According to ML-r2SCAN meta-GGA, WMoV2Cs2O12 [P-1, No. 2] has a shear modulus of 18.5 GPa.
At the ML-r2SCAN meta-GGA level, a (001) slab of Ta15Ag16AsO48 [Cm, No. 8] shows a surface energy σ of 0.91 J m-2.